At the ML-HSE06 hybrid DFT level, calcium perchlorate (space group P-3) (remark: without LO-TO splitting) shows an ω_max(Γ) of 1253 1/cm.

According to ML-r2SCAN meta-GGA, CoGa4Ir2La (space group R-3m) has an enthalpy of formation of -0.54 eV per atom.

At the ML-r2SCAN+rVV10 level, a-SiLiAlOx (Si:Li:Al = 58:30:12) (remark: a learned potential made the glass) shows an elastic modulus (E) of 71 GPa.

At the ML-r2SCAN meta-GGA level, AlHf4In5 (space group P-6m2) shows a bulk resistivity at room temperature of 32.5 μΩ·cm.